GaAs₁₋ₓSbₓ (x = 0.625)/Al₀.₃₇₅Ga₀.₆₂₅As₀.₃₇₅Sb₀.₆₂₅ heterojunction, strained to InP (001)
functional: ML-HSE06 + spin-orbit coupling
remark: this method failed a lab check
hole barrier from the first layer into the second: 0.16 eV

K₅SiAs₃ (space group P4̄b2)
functional: ML-DFT-HSE06
estimated band gap: 1.28 eV

ScNb₂B₆ (space group P6/mmm)
functional: ML-DFT-r2SCAN
phonon-limited resistivity at 300 K: 8.6 μΩ cm

ordered AlSb₀.₅As₀.₅ (space group I4̄2d), for T = 300 K
functional: ML-DFT-r2SCAN
isotopically pure lattice thermal conductivity: 43 W/(m K)

SrLaAl3O7 (space group Cmm2), at 300 K
functional: ML-DFT-r2SCAN
isotopically pure lattice thermal conductivity: 3.11 W/(m K)

P3̄c1 Mg₄Nb₂O₉ (0001) covered by R3̄m Ti₅Al₂C₃ (0001)
functional: ML-r2SCAN+rVV10 with HSE06 band edges
remark: this method failed a lab check
electron barrier: 0.40 eV

Al₂SF₄ (space group P4₂/n), interchange of one F atom and one Al atom, charge: 0
functional: ML-DFT-r2SCAN
energy to exchange two nearby atoms: 7.57 eV

Ti₂NaSi₂ (space group P4/mbm)
functional: ML-DFT-r2SCAN
energy of formation: -0.41 eV/atom

a-Al₂₀.₈Bi₁₉.₂O₆₀
functional: ML-r2SCAN with HSE06's shift
remark: a learned potential made the glass; this method failed a lab check
estimated Tauc gap: 3.63 eV

P63/mmc Dy(0001) on Pnma LaYO3(001)
functional: ML-r2SCAN+rVV10 with HSE06 band edges
remark: this method failed a lab check; 4f levels left out
electron barrier: 1.86 eV

ordered Ga₀.₇₅Al₀.₂₅P (space group P4̄3m), Alᵢ diffusion, ion charge: 3, path: the easiest
functional: ML-HSE06 on a learned potential's paths
migration barrier: 1.31 eV

RbVO(P₂O₇) (space group P2₁/c), Vac_{Rb} migration, ion charge: 2, path: the easiest
functional: ML-HSE06 on a learned potential's paths
migration barrier: 1.08 eV

MnIn₂Co₅Rh (space group Fdd2)
functional: ML-DFT-r2SCAN
energy of formation: -0.02 eV/atom

Ti₂GaC (space group P6₃/mmc)
functional: ML-r2SCAN, quasi-harmonic to first order
mean linear thermal expansion at 300 K by r2SCAN: 7.3 10⁻⁶/K

GeS2 (space group I-42d)
functional: ML-vdW-DF-cx
energy of formation: -0.36 eV/atom

amorphous SiO₂/HfO₂ with a mixed-oxide dipole layer (75% Gd, 25% Hg)
functional: ML-DFT-r2SCAN
remark: a learned potential made the glass; this method failed a lab check; the HfO2 is largely crystalline
threshold shift: -0.687 V

ordered Ga₀.₅Al₀.₅P (space group R3m), phosphorus self-interstitial (Pᵢ)
functional: ML-DFT-HSE06
remark: further charges may be stable
transition level above valence band (0/-1): 1.26 eV

AlP₁₋ₓSbₓ (x = 0.625)/GaAs₁₋ₓSbₓ (x = 0.4375) heterojunction, strained to In₀.₇₅Al₀.₂₅P (001)
functional: ML-HSE06 + spin-orbit coupling
remark: this method failed a lab check
electron barrier from the first layer into the second: -0.10 eV

a-Al–Y–B–O–N (35 at.% Al, 7.5 at.% Y, 1.8 at.% B, 34 at.% O and 21.7 at.% N)
functional: ML-r2SCAN+rVV10
remark: a learned potential made the glass
formation energy: -2.52 eV/atom

largely disordered SiHf/a-HfO₂ interface, interfacial oxygen 2 nm⁻²
functional: ML-DFT-r2SCAN
remark: a learned potential made the glass
unrelaxed work of separation: 3.18 J/m²

Na₂Zr(BO₃)₂ (space group C2/m)
functional: ML-DFT-HSE06
estimated band gap: 5.82 eV

Mn₂Sc₂S₅(010) surface (space group Cm), from the bulk band edges
functional: ML-DFT-HSE06
ionization energy: 5.79 eV

Hf₁₂CrSi₃ (space group Pmmm)
functional: ML-DFT-r2SCAN
plasma frequency: 2.28 eV

crystalline TaTc on amorphous ZrO2
functional: ML-DFT-r2SCAN
remark: a learned potential made the glass; this method failed a lab check
effective work function: 3.88 eV

Cu3NbTe4 (space group P-43m), F on Te's site, in the growth that favours it most
functional: ML-r2SCAN+rVV10 with HSE06 band edges
remark: further charges may be stable
formation energy with Fermi level in mid gap: 2.25 eV

LiUI₄Br₂ (space group C2/m)
functional: ML-r2SCAN+rVV10
hole mass: 2.15 m_e

a-Si–Mg–O–N (24.8 at.% Si, 15.8 at.% Mg, 47.5 at.% O and 11.9 at.% N)
functional: ML-DFT-HSE06
remark: a learned potential made the glass
estimated gap with tail states: 4.47 eV

ZnV2O4 (space group Cm)
functional: ML-r2SCAN+U
hole mass: 6.3 m_e

TiSiAl₂ (space group P4/mmm)
functional: ML-DFT-r2SCAN
estimated band gap: 0.00 eV

AgGeAs(001) surface (space group P4/nmm)
functional: an ML model of the study of adsorption in HSE06 (starting from r2SCAN's structures)
adsorption energy of S by HSE06: 0.22 eV

monolayer GaTe on a Ru (101̄0) electrode
functional: ML-r2SCAN+rVV10
unrelaxed work of separation: 1.61 J/m²

ZrMnFe₃ReSi(303̄4) surface (space group P6̄2m)
functional: ML-RPBE
adsorption energy of OOH by RPBE: 1.93 eV